Formula  Space group  Theory  Result
Mn7Ga3Ni3Pd2  P63/mmc  ML-r2SCAN meta-GGA  rms band velocity at the Fermi level 2.93 ×10⁵ m/s
IrPd2Al2  Cmmm  ML-r2SCAN meta-GGA  interband imaginary permittivity ε″ at 1.25 eV 20.5